ML estimates for possibly hypothetical materials (not simulated directly):

When Y₅Sc₆V₂O₂₀ (No. 58) is calculated with ML-DFT-r2SCAN, the energy of formation is -3.65 eV per atom.
We ran ML-DFT-r2SCAN on a pair of Ti_Hf and Hf_Ti antisite defects in HfTi₂O (No. 65) (charge: 0) and found that its energy to exchange two nearby atoms is 0.50 eV.
We ran ML-DFT-r2SCAN on Y₁₇CoZr₆O₃₆ (No. 36) and found that its bulk modulus is 147 GPa.
When crystalline Zr3GaC4 on amorphous SiO2 is calculated with ML-DFT-r2SCAN (remark: a learned potential made the glass; this method failed a lab check), the effective work function is 3.65 eV.
When Sr₃HfZr₂O₉ (No. 164) is calculated with ML-DFT-r2SCAN, the electronic permittivity is 4.15.
When 1L MoSi₂N₄/AuIn₂(111) is calculated with ML-r2SCAN+rVV10 with HSE06 band edges (remark: this method failed a lab check), the electron barrier is 0.26 eV.
When As_{Ge} in GeO₂ (No. 152) is calculated with ML-DFT-r2SCAN (remark: further charges may be stable), the transition level above valence band (+1/0) is 4.16 eV.
When Mn₂Pt₅Zn (No. 65) is calculated with ML-DFT-r2SCAN, the predicted band gap is 0.00 eV.